Estimates for ideal, clean interfaces

Pbcm TlF(100) on C2/m HgCdO2(11-1) by estimated r2SCAN+rVV10 -> work of separation 0.44 J/m²
P4/mbm Nb3B2(100) on Fm-3m NaF(100) by estimated r2SCAN+rVV10 (remark: this method failed a lab check: work of separation) -> work of separation 0.98 J/m²
nickel subsulfide (101̄1) on copper gallium diselenide (110) by estimated r2SCAN+rVV10 (remark: this method failed a lab check: work of separation) -> work of separation 0.72 J/m²
zirconium monogermanide (001) on Nb₅Ge₃(110) by estimated r2SCAN+rVV10 -> work of separation 3.1 J/m²
PtSb(101̄0) on PdCoO₂(011̄2) by estimated r2SCAN+rVV10 -> work of separation 1.08 J/m²
niobium monoboride (010) on NiMnSb(100) by estimated r2SCAN+rVV10 -> work of separation 4.08 J/m²
hafnium digermanide (010) on TmTl(111) by estimated r2SCAN+rVV10 -> work of separation 2.32 J/m²
Imma BaAg2(011) on P-3m1 Er2O2Se(01-11) by estimated r2SCAN+rVV10 (remark: this method failed a lab check: work of separation) -> work of separation 0.91 J/m²
diplatinum silicide (100) on yttrium diboride (101̄1) by estimated r2SCAN+rVV10 -> work of separation 2.95 J/m²
AgMg(110)/corundum-type indium oxide (112̄0) stack by estimated r2SCAN+rVV10 (remark: this method failed a lab check: a work of adhesion's change between two substrates) -> work of separation 1.75 J/m²
Pm-3m TmIn3(110) on Pn-3m SiC2N4(110) by estimated r2SCAN+rVV10 (remark: this method failed a lab check: work of separation) -> work of separation 1.27 J/m²
niobium diboride (0001) on BST50(110) [perovskite (100)] by estimated r2SCAN+rVV10 (remark: this method failed a lab check: work of separation) -> work of separation 2.93 J/m²
palladium(111) on platinum diselenide (0001) by estimated r2SCAN+rVV10 -> work of separation 1.8 J/m²
indium monoselenide (0001) (P6₃/mmc) on platinum(II) sulfide (101) by estimated r2SCAN+rVV10 -> work of separation 0.27 J/m²
sodium(110)/N-terminated molybdenum mononitride (112̄0) stack by estimated r2SCAN+rVV10 (remark: this method has passed no lab check, and failed one on pairs that react) -> work of separation 1.49 J/m²
zinc selenide (100) on lithium hydroxide (001) by estimated r2SCAN+rVV10 -> work of separation 0.32 J/m²
dimolybdenum carbide (111) on YCuS₂(100) by estimated r2SCAN+rVV10 (remark: this method failed a lab check: work of separation) -> work of separation 1.86 J/m²
tantalum disilicide (0001) on Nb₂AlC(0001) by estimated r2SCAN+rVV10 -> work of separation 5.25 J/m²
Pm-3m ThTe(110) on Pnma YAlO3(001) by estimated r2SCAN+rVV10 (remark: this method failed a lab check: work of separation) -> work of separation 1.95 J/m²
scandium arsenide (100) on hexagonal cobalt(101̄0) by estimated r2SCAN+rVV10 -> work of separation 2.56 J/m²
Ti₂InN(0001) on arsenic(0001) by estimated r2SCAN+rVV10 -> work of separation 2.84 J/m²
holmium(0001) on Sr₂PdO₃(001) by estimated r2SCAN+rVV10 (remark: this method failed a lab check: work of separation) -> work of separation 2.29 J/m²
Ibam Ba2ZnBi2(010) on P3221 SiO2(01-11) by estimated r2SCAN+rVV10 -> work of separation 1.02 J/m²
Cr₅B₃(001) on strontium molybdate (001) by estimated r2SCAN+rVV10 (remark: this method failed a lab check: work of separation) -> work of separation 2.33 J/m²
Pt₂Ge₃(201) on strontium indate (001) by estimated r2SCAN+rVV10 (remark: this method failed a lab check: work of separation) -> work of separation 1.74 J/m²
P21 Te2O5(100) on Pnnm Bi2O2S(021) by estimated r2SCAN+rVV10 -> work of separation 0.61 J/m²
molybdenum disilicide (001) on AuZn(110) by estimated r2SCAN+rVV10 -> work of separation 2.24 J/m²
niobium(110) on cobalt(II,III) oxide (110) by estimated r2SCAN+rVV10 (remark: this method failed a lab check: work of separation) -> work of separation 4.95 J/m²
Pnma TiB(101) on R-3m TlBiTe2(0001) by estimated r2SCAN+rVV10 (remark: this method failed a lab check: work of separation) -> work of separation 2.28 J/m²
Fm-3m TiN(100) on F-43m ZnTe(110) by estimated r2SCAN+rVV10 (remark: this method failed a lab check: work of separation) -> work of separation 0.51 J/m²
lithium(100) on copper dialuminide (101) by estimated r2SCAN+rVV10 -> work of separation 1.75 J/m²
dinickel silicide (100) on hexagonal cadmium sulfide (112̄0) by estimated r2SCAN+rVV10 (remark: this method failed a lab check: work of separation) -> work of separation 1.67 J/m²